Within ML-DFT-r2SCAN, monoclinic La$_{2}$O$_{2}$(O$_{2}$) (space group C2/m, no. 12) is found to have a static relative permittivity of 15.